# Machine-learning estimates for real and hypothetical materials (not calculations)

formula, theory, remark, dielectric constant κ (static)
amorphous Hf24.3Al10Zr5.6O31.3N28.9, ML-r2SCAN, a learned potential made the glass, 21.9
amorphous Si13Sb8As8Se71, ML-r2SCAN, a learned potential made the glass, 9.7
amorphous Al15.5Zr10Ta9O65.6, ML-r2SCAN, a learned potential made the glass, 15.4
amorphous Sc16.4Hf14.1La6.7O62.8, ML-r2SCAN, a learned potential made the glass, 21.2
amorphous Si24.2Al9.8B3.8O48.5N13.7, ML-r2SCAN, a learned potential made the glass, 5.57
amorphous Sc41.89Si2.25B0.9O27.48N27.48, ML-r2SCAN, a learned potential made the glass, 22.9
amorphous Hf75Y21Ti4 oxide, ML-r2SCAN, a learned potential made the glass, 19.6
amorphous Hf25.9Si3.9Ta3O67.2, ML-r2SCAN, a learned potential made the glass, 16.7
amorphous Si40Hf34Zn26 oxide, ML-r2SCAN, a learned potential made the glass, 10.2
amorphous In58C20H22 at 2.322 g/cm³, ML-r2SCAN, a learned potential made the glass, 20.3
amorphous Si27.7Ge8.5B2.3O32.6N28.9, ML-r2SCAN, a learned potential made the glass, 6.48
"amorphous germanium-silicon-sulfur (78 at.% Ge, 9 at.% Si and 13 at.% S)", ML-r2SCAN, a learned potential made the glass, 21.4